Estimates, from a fitted model

compound | ML-estimated elastic constant C33 [GPa]
Ba0.0063Mg0.0567Zr0.063Al0.874N, 329
CdRe2O8 (cadmium perrhenate), 41.0
Ga0.9P0.1 (space group I4/mmm), 98
Mn0.75Gd0.25, 140
NbPb2, 153
VCr2ScGe, 200
ZnMn(SiO3)2, 249
Sr4Ni3Ag2F16, 112
LuAl2Pd2C, 233
KNiI3, 33.5
SrI0.2Br0.8F (space group P4/nmm), 40.6
Au5SiNb2, 232
Pd0.9Pt0.1, 236
Mn2.09Si1.91, 329
S0.06Se0.94, 72
HoCoAl, 139
Ho0.9Ca0.1, 60
OsEr2, 140
Ca4EuO13Ta2V, 226
InAsS4, 38.6
LiAlS2 (lithium aluminum disulfide), 71
Zr0.6Sc0.4O1.9174, 308
TlYF4, 90